Neural-network predictions for real and hypothetical materials (not calculations):

Task: estimate the ML-r²SCAN result for a-SnO$_2$–SiO$_2$–La$_2$O$_3$ (61.1 mol% SnO$_2$, 27.8 mol% SiO$_2$, 11.1 mol% La$_2$O$_3$) (remark: a learned potential made the glass).
Answer: total dielectric constant (electronic + ionic) 13.6

Task: estimate the ML-r²SCAN result for a-Ge$_9$Sb$_8$Te$_{51}$Se$_{32}$ (at.%) (remark: a learned potential made the glass).
Answer: total dielectric constant (electronic + ionic) 24.8

Task: estimate the ML-r²SCAN result for amorphous Ta57Nb43 oxynitride with 34% N (remark: a learned potential made the glass).
Answer: total dielectric constant (electronic + ionic) 26.1

Task: estimate the ML-r²SCAN result for a-B$_2$O$_3$–SiO$_2$ (75.4 mol% B$_2$O$_3$, 24.6 mol% SiO$_2$) (remark: a learned potential made the glass).
Answer: total dielectric constant (electronic + ionic) 3.64

Q: What does ML-r²SCAN give for a-Ga$_2$O$_3$–GeO$_2$ (47.1 mol% Ga$_2$O$_3$, 52.9 mol% GeO$_2$) (remark: a learned potential made the glass)?
A: The total dielectric constant (electronic + ionic) is 10.0.

Task: estimate the ML-r²SCAN result for amorphous Hf64Sc27La9 oxide (remark: a learned potential made the glass).
Answer: total dielectric constant (electronic + ionic) 20.2

Task: estimate the ML-r²SCAN result for a-TeO$_2$–HfO$_2$–Bi$_2$O$_3$–Ta$_2$O$_5$ (57.8 mol% TeO$_2$, 26.6 mol% HfO$_2$, 9.8 mol% Bi$_2$O$_3$, 5.8 mol% Ta$_2$O$_5$) (remark: a learned potential made the glass).
Answer: total dielectric constant (electronic + ionic) 19.5

Task: estimate the ML-r²SCAN result for amorphous Zr33Si10As6Te51 (remark: a learned potential made the glass).
Answer: total dielectric constant (electronic + ionic) 19.9

Q: What does ML-r²SCAN give for a-Hf$_{0.77}$W$_{0.12}$Ti$_{0.11}$O$_{1.22}$N$_{0.6}$ (remark: a learned potential made the glass)?
A: The total dielectric constant (electronic + ionic) is 23.2.

Task: estimate the ML-r²SCAN result for a-SnO$_2$–TeO$_2$ (74 mol% SnO$_2$, 26 mol% TeO$_2$) (remark: a learned potential made the glass).
Answer: total dielectric constant (electronic + ionic) 15.4

Task: estimate the ML-r²SCAN result for a-Si$_{0.71}$Al$_{0.23}$Y$_{0.06}$O$_{1.24}$N$_{0.41}$ (remark: a learned potential made the glass).
Answer: total dielectric constant (electronic + ionic) 6.69

Q: What does ML-r²SCAN give for a-Sn$_{19}$As$_{41}$Te$_{40}$ (at.%) (remark: a learned potential made the glass)?
A: The total dielectric constant (electronic + ionic) is 32.4.

Q: What does ML-r²SCAN give for a-N$_{52}$Si$_{40}$B$_8$ (2.429 g/cm3) (remark: a learned potential made the glass)?
A: The total dielectric constant (electronic + ionic) is 7.8.

Task: estimate the ML-r²SCAN result for amorphous Mo48Ge31W21 oxide (remark: a learned potential made the glass).
Answer: total dielectric constant (electronic + ionic) 9.0

Task: estimate the ML-r²SCAN result for a-B$_{0.53}$Ba$_{0.42}$Hf$_{0.05}$O$_{0.59}$N$_{0.48}$ (remark: a learned potential made the glass).
Answer: total dielectric constant (electronic + ionic) 11.5

Task: estimate the ML-r²SCAN result for a-TiO$_2$–Ta$_2$O$_5$–GeO$_2$ (82.2 mol% TiO$_2$, 11.1 mol% Ta$_2$O$_5$, 6.7 mol% GeO$_2$) (remark: a learned potential made the glass).
Answer: total dielectric constant (electronic + ionic) 25.6

Q: What does ML-r²SCAN give for a-SiO$_2$–B$_2$O$_3$–La$_2$O$_3$ (77.3 mol% SiO$_2$, 15.3 mol% B$_2$O$_3$, 7.4 mol% La$_2$O$_3$) (remark: a learned potential made the glass)?
A: The total dielectric constant (electronic + ionic) is 5.63.

Q: What does ML-r²SCAN give for a-Ge$_{56}$As$_{18}$Te$_{26}$ (at.%) (remark: a learned potential made the glass)?
A: The total dielectric constant (electronic + ionic) is 26.0.

Task: estimate the ML-r²SCAN result for a-HfO$_2$–Nb$_2$O$_5$–ZrO$_2$–P$_2$O$_5$ (71.6 mol% HfO$_2$, 7.4 mol% Nb$_2$O$_5$, 14.8 mol% ZrO$_2$, 6.2 mol% P$_2$O$_5$) (remark: a learned potential made the glass).
Answer: total dielectric constant (electronic + ionic) 17.5

Q: What does ML-r²SCAN give for a-B$_2$O$_3$–Ta$_2$O$_5$–TiO$_2$ (77.6 mol% B$_2$O$_3$, 9.3 mol% Ta$_2$O$_5$, 13.1 mol% TiO$_2$) (remark: a learned potential made the glass)?
A: The total dielectric constant (electronic + ionic) is 5.31.

Q: What does ML-r²SCAN give for a-ZnO–P$_2$O$_5$–TeO$_2$ (54.7 mol% ZnO, 16.3 mol% P$_2$O$_5$, 29.1 mol% TeO$_2$) (remark: a learned potential made the glass)?
A: The total dielectric constant (electronic + ionic) is 11.3.

Task: estimate the ML-r²SCAN result for amorphous Si76N24 oxynitride with 14% N (remark: a learned potential made the glass).
Answer: total dielectric constant (electronic + ionic) 5.17

Q: What does ML-r²SCAN give for a-Nb$_2$O$_5$–TiO$_2$–SiO$_2$ (24.2 mol% Nb$_2$O$_5$, 42.2 mol% TiO$_2$, 33.5 mol% SiO$_2$) (remark: a learned potential made the glass)?
A: The total dielectric constant (electronic + ionic) is 15.9.

Task: estimate the ML-r²SCAN result for amorphous In40Zn40Sn16Ge4 oxide (remark: a learned potential made the glass).
Answer: total dielectric constant (electronic + ionic) 14.8

Q: What does ML-r²SCAN give for a-HfO$_2$–ZrO$_2$–Lu$_2$O$_3$ (80.9 mol% HfO$_2$, 12.8 mol% ZrO$_2$, 6.4 mol% Lu$_2$O$_3$) (remark: a learned potential made the glass)?
A: The total dielectric constant (electronic + ionic) is 19.2.

Q: What does ML-r²SCAN give for a-Ge$_{19}$As$_{53}$Te$_{28}$ (at.%) (remark: a learned potential made the glass)?
A: The total dielectric constant (electronic + ionic) is 19.7.

Q: What does ML-r²SCAN give for a-HfO$_2$–TeO$_2$–ZrO$_2$ (61 mol% HfO$_2$, 28 mol% TeO$_2$, 11 mol% ZrO$_2$) (remark: a learned potential made the glass)?
A: The total dielectric constant (electronic + ionic) is 18.3.

Task: estimate the ML-r²SCAN result for a-Si$_{0.91}$Zr$_{0.09}$O$_{0.21}$N$_{1.19}$ (remark: a learned potential made the glass).
Answer: total dielectric constant (electronic + ionic) 9.3

Q: What does ML-r²SCAN give for a-Si$_{0.97}$Mg$_{0.03}$O$_{0.7}$N$_{0.85}$ (remark: a learned potential made the glass)?
A: The total dielectric constant (electronic + ionic) is 6.66.

Task: estimate the ML-r²SCAN result for amorphous Ga79Al13Ge8 oxide (remark: a learned potential made the glass).
Answer: total dielectric constant (electronic + ionic) 10.7

Q: What does ML-r²SCAN give for a-Al$_2$O$_3$–HfO$_2$–Ta$_2$O$_5$ (54.2 mol% Al$_2$O$_3$, 33.3 mol% HfO$_2$, 12.5 mol% Ta$_2$O$_5$) (remark: a learned potential made the glass)?
A: The total dielectric constant (electronic + ionic) is 12.3.

Q: What does ML-r²SCAN give for a-Al$_{0.9}$Hf$_{0.1}$O$_{1.31}$N$_{0.16}$ (remark: a learned potential made the glass)?
A: The total dielectric constant (electronic + ionic) is 9.9.